C2SF6 (P4122) | ML-r²SCAN shifted to the HSE06 gap with spin–orbit coupling | refractive index at 589 nm (across c) 1.5
Ag2TlAsO4 (I-42m) | ML-r²SCAN shifted to the HSE06 gap | refractive index at 589 nm (across c) 2.2
MnCs4F6 (R-3c) | ML-r²SCAN+U shifted to the HSE06 gap | refractive index at 589 nm (across c) 1.5
RbLi2BiCl6 (R3) | ML-r²SCAN+rVV10 shifted to the HSE06 gap | refractive index at 589 nm (across c) 1.9